Surrogate-model predictions

rhombohedral TlBiS2(0001)/tetragonal CuInSe2(110) stack / surrogate r2SCAN+rVV10 / work of separation 0.23 J m⁻²
I4/m Nb5Te4(100) on Fm-3m Cu(110) / surrogate r2SCAN+rVV10 / work of separation 0.82 J m⁻²
cubic Au(111)/trigonal Mg4Nb2O9(0001) stack / surrogate r2SCAN+rVV10 (remark: this method failed a lab check: work of separation) / work of separation 0.85 J m⁻²
tetragonal Ni2B(101)/orthorhombic NiSi(001) stack / surrogate r2SCAN+rVV10 / work of separation 4.11 J m⁻²
Be(0001) on CaTiO3(001) (orthorhombic perovskite structure) / surrogate r2SCAN+rVV10 (remark: this method failed a lab check: a work of adhesion's change between two substrates) / work of separation 1.07 J m⁻²
I4/mmm NbGa3(001) on Imma Zn2SnO4(001) [spinel (100)] / surrogate r2SCAN+rVV10 (remark: this method failed a lab check: work of separation) / work of separation 1.54 J m⁻²
hexagonal Sr3GaN3(0001)/trigonal AgScSe2(0001) stack / surrogate r2SCAN+rVV10 / work of separation 1.44 J m⁻²
hexagonal Tm(0001)/cubic BeS(111)B stack / surrogate r2SCAN+rVV10 (remark: this method failed a lab check: work of separation) / work of separation 2.09 J m⁻²